Calculated results with some random noise added

diamond cubic Si, Bi_Si-Pt_Si pair
functional: approximate HSE06
transition level above valence band (+1/0): 0.95 eV

zinc-blende InP, Sn-on-In substitution immediately neighbouring a vacancy left by a missing In atom
functional: approximate HSE06
remark: Sn_In–v_In(+1) can rearrange into a lower defect; Sn_In–v_In(0) can rearrange into a lower defect; Sn_In–v_In can rearrange into a lower defect
+1/0 ionization level above the VBM: -0.16 eV

monoclinic HfO2 [P21/c], nitrogen atom occupying an oxygen site beside lutetium substituting for hafnium
functional: approximate HSE06
binding energy (positive if they attract) (between neutral defects): 1.17 eV

zircon (ZrSiO4), N at an O site paired with a P_Si substitution
functional: approximate HSE06
+2/+1 charge-state transition energy above the VBM: 0.92 eV

bixbyite In2O3, Mn(i)(+3), unpaired electrons: 4
functional: approximate r2SCAN
remark: r2SCAN's barrier changed by +0.40 eV from the smaller supercell to the larger, so it may not be converged in the cell's size
energy barrier for diffusion (excluding formation) (in all three dimensions): 0.84 eV

crystalline InGaZnO4, with Ga and Zn ordered in rows, complex of substitutional Al on the Ga site and Si on the Ga sublattice at nearest-neighbour separation
functional: approximate HSE06
binding energy in the neutral charge state: 0.54 eV

ZnTe [F-43m], migration of interstitial He, zinc-blende, charge 0
functional: approximate r2SCAN
kinetic barrier to long-range diffusion (in all three dimensions): 0.52 eV

cubic Y2O3 [Ia-3], interstitial O next to interstitial O
functional: approximate HSE06
charge-neutral pair binding energy: -0.11 eV

NiSi2 [Fm-3m], In migration by the vacancy mechanism, fluorite-type, on Ni's site, paired with a vacancy of Ni
functional: approximate r2SCAN
remark: In r2SCAN the search met a form with two or more host atoms on other elements' sites, 3.3 eV under the path's top
migration barrier (in all three dimensions): 3.73 eV

sapphire (Al2O3), Hf on Al's site next to Mg on Al's site
functional: approximate HSE06
transition level above valence band (0/-1): 7.03 eV

4H-SiC, P_C substitution next to a F interstitial
functional: approximate HSE06
remark: P_C–F_i(+2) is lower with its parts further apart
ε(+2/0) above the valence band maximum: 0.65 eV

HfZrO4 [Pc], Al on Zr's site next to La on Hf's site, an ordered alloy
functional: approximate HSE06
remark: the host may rearrange around Al_Zr–La_Hf(+2); the host may rearrange around Al_Zr–La_Hf(+1)
+2/+1 thermodynamic level (from VBM): 0.06 eV

2H-MoS2 [P63/mmc], Re_Mo substitutional defect next to one C atom in place of a host S atom
functional: approximate HSE06
ε(0/-1) measured down from the conduction band edge: 0.16 eV

monoclinic ZrO2, C on O's site next to N on O's site
functional: approximate HSE06
remark: a level of C_O–N_O may be missing
complex binding energy with E_F at mid-gap: 2.91 eV

hexagonal GaN, complex of an Al_Ga substitution and Mg substituting for Ga
functional: approximate HSE06
reaction energy gain for Al_Ga(0) + Mg_Ga(0) → Al_Ga–Mg_Ga(0): 0.13 eV

alpha-quartz SiO2 [P3221], Hf on Si's site next to Mg on Si's site
functional: approximate HSE06
remark: the host may rearrange around Hf_Si–Mg_Si(0)
(0/-1) level measured from the valence band maximum: 3.67 eV

SnO2 [P42/mnm], interstitial Ru atom [+2], rutile
functional: approximate HSE06
remark: At the highest saddle the closed shell isn't the lowest electronic state; If the spin changes on the way, to 2 unpaired electrons, the barrier in r2SCAN could be as low as 1.88 eV
diffusion barrier (in all three dimensions): 2.3 eV

zinc-blende ZnSe, Al on Zn's site next to Cl on Se's site
functional: approximate HSE06
pair binding energy (Al_Zn(+1) + Cl_Se(+1) → Al_Zn–Cl_Se(+2)): -0.59 eV

zinc-blende GaP, Mg(Ga) diffusing via V(Ga) [-4]
functional: approximate HSE06
remark: The guest and the vacancy have formal charges of one sign, so they may repel, and be kept together only by the definition; In r2SCAN a form with the empty site further from the guest, or the host further rearranged, lies up to 0.3 eV below the lowest compact form; The r2SCAN search in 216 sites also met a path whose top is at only about 1.8 eV
kinetic barrier to long-range diffusion (in all three dimensions): 2.09 eV

Co [P63/mmc], Sn_Co-V_Co pair, hcp
functional: approximate r2SCAN
diffusion barrier (in all three dimensions): 0.82 eV

β-Ga2O3, complex of a Fe atom occupying a Ga site and Zr replacing a Ga atom
functional: approximate HSE06
pair binding energy at total charge +1: -0.07 eV

wurtzite ZnO, complex of an Ag_Zn substitution and a missing zinc atom
functional: approximate HSE06
transition level above valence band (-2/-3): 2.39 eV

α-Ge, S on Ge's site next to interstitial O
functional: approximate HSE06
equilibrium binding energy at the conduction band's bottom: 0.52 eV

zinc-blende BAs, P(As) diffusing via V(As) [-1], unpaired electrons: 2
functional: approximate HSE06
remark: In r2SCAN the search met a form with two or more host atoms on other elements' sites, 4.1 eV under the path's top
energy barrier for diffusion (excluding formation) (in all three dimensions): 6.26 eV

rutile (TiO2), vacant O site next to a vacancy on the Ti site
functional: approximate HSE06
remark: sensitive to the host's soft mode; the host may rearrange around v_O–v_Ti(+2); a lower state of v_O–v_Ti(+2) may be missing; the host may rearrange around v_Ti(0)
binding energy (positive if they attract) (Fermi level at the host's own trapped hole's level): 0.16 eV

C [Fd-3m], Mg atom at an interstitial site [+2], diamond-cubic
functional: approximate r2SCAN
kinetic barrier to long-range diffusion (in all three dimensions): 1.61 eV

rock-salt MgO, interstitial Zn atom, q = +2
functional: approximate r2SCAN
diffusion barrier (in all three dimensions): 0.81 eV

CuAu-I ordered InGaAs2, carbon on the arsenic site paired with tin at an indium site, an ordered alloy
functional: approximate HSE06
Fermi-level-dependent binding energy at mid-gap: -0.1 eV

h-BN, Be on B's site next to Mg on B's site
functional: approximate HSE06
remark: Be_B–Mg_B(-1) has rearranged away from the named sites; Be_B–Mg_B(-2) has rearranged away from the named sites
position of the -1/-2 level above the VBM: 2.43 eV

zinc-blende SiGe, first-neighbour pair formed by one P atom in place of a host Si atom and a vacant Ge site, an ordered alloy
functional: approximate HSE06
remark: P_Si–v_Ge(-1) can rearrange into a lower defect; P_Si–v_Ge(-2) can rearrange into a lower defect
position of the -1/-2 level above the VBM: 1.67 eV

wurtzite AlN [P63mc], complex of Li in place of one Al atom and a H atom at an interstitial site
functional: approximate HSE06
fixed-charge binding energy for Li_Al(-1) + H_i(+1) → Li_Al–H_i(0): 2.19 eV

zinc-blende GaSb, Be substituting for Ga next to a Ga vacancy
functional: approximate HSE06
remark: Be_Ga–v_Ga(-1) may not be converged
binding energy with pair and constituents neutral: 0.21 eV